Machine-learning estimates, not calculations

- NiAl(110)/ReO₃(110) (rhenium trioxide type) stack: ML-estimated r²SCAN+rVV10 (remark: this method has passed no lab check, and failed one on pairs that react) work of separation 1.22 J m-2
- rhombohedral PdCoO₂(01-12)/tetragonal Mo₃B₂(201) interface: ML-estimated r²SCAN+rVV10 work of separation 3.17 J m-2
- Cr(110)/Nb-terminated NbB₂(0001) (aluminium diboride type) stack: ML-estimated r²SCAN+rVV10 (remark: this method has passed no lab check, and failed one on pairs that react) work of separation 4.81 J m-2
- orthorhombic Ag₂GeS₃(100)/cubic Rb₂SnCl₆(110) interface: ML-estimated r²SCAN+rVV10 work of separation 0.2 J m-2
- cubic Ni₃Si(100)/cubic LuS(100) interface: ML-estimated r²SCAN+rVV10 work of separation 2.88 J m-2
- Fm-3m NaBr(100) on F-43m GaN(110): ML-estimated r²SCAN+rVV10 work of separation 0.39 J m-2
- monoclinic TiO(20-1)/cubic ScAuSn(100) interface: ML-estimated r²SCAN+rVV10 (remark: this method failed a lab check: work of separation) work of separation 2.13 J m-2
- F-43m CuI(110) on Pnma YAlO3(001): ML-estimated r²SCAN+rVV10 work of separation 0.59 J m-2